{"compound": "monolayer WS2 on Ti2CCl2", "method": "ML-r2SCAN+rVV10 with HSE06 band edges", "remark": "this method failed a lab check", "Schottky barrier to the conduction band [eV]": 0.9}
{"compound": "film of MoP (0001) (P-6m2) on Ta2O5 (100) (C2/c)", "method": "ML-r2SCAN+rVV10", "remark": "this method failed a lab check", "work of interfacial separation [J/m^2]": 2.4}
{"compound": "Th2TeSe3", "space_group": "Pmn2_1", "method": "ML-r2SCAN meta-GGA", "electronic part of the relative permittivity at the r²SCAN level": 11}
{"compound": "Sb2TeS2(10-17)", "space_group": "R-3m", "system": "from the bulk band edges", "method": "ML-HSE06 hybrid DFT", "ionization energy [eV]": 5.3}